compound, symmetry, system, functional, remark, result
fcc aluminum, -, dilute solid solution of calcium, ML-r²SCAN, -, solution energy referenced to the solute's elemental chemical potential 0.26 eV
Ni2Ga2O5, P2221, -, ML-r2SCAN+U, -, hole eff. mass 6.5 m0
Ba2 O10 Pt2 Sb1 Sn1, #14, -, ML-HSE, -, estimated energy band gap 0.42 eV
LaCdO4 (lanthanum cadmium oxide), #15, "neutral Cd monovacancy (VCd), cadmium chemical potential at its upper limit", ML-r²SCAN, -, E_form 3.57 eV
orthorhombic ScAlO3 (110) covered by fcc Rh (100), -, -, ML-r2SCAN+rVV10 with HSE06 band edges, this method failed a lab check, n-type Schottky barrier 3.14 eV
Na6WN4 (sodium tungsten nitride), #137, temp. 300 K, ML-r²SCAN, -, lattice thermal conductivity κ_pure of isotopically pure material 4.3 W/m-K
C4H3BrN2, P21/c, (001) surface, ML-r²SCAN, -, VBM depth below vacuum 6.23 eV
HfGeO4 (001)/Pd (111) interface, -, -, ML-r2SCAN+rVV10 with HSE06 band edges, -, n-type Schottky barrier 2.34 eV